Estimated by a model fitted to DFT

When Pnma TiSi (210) deposited on R-3m B (01-12) is calculated with ML-predicted r2SCAN+rVV10 (remark: this method failed a lab check: work of separation), the work of separation is 3.43 J/m². When Fm-3m HoS(100) on Pnma CuSbS2(001) is calculated with ML-predicted r2SCAN+rVV10 (remark: this method failed a lab check: work of separation), the work of separation is 1.32 J/m². We ran ML-predicted r2SCAN+rVV10 on Pm-3m SrMg (111) deposited on Fm-3m PaN (111) and found that its work of separation is 1.92 J/m². We ran ML-predicted r2SCAN+rVV10 on Fm-3m HoAs (100) deposited on I4/mcm Ta<sub>2</sub>Si (101) and found that its work of separation is 2.14 J/m².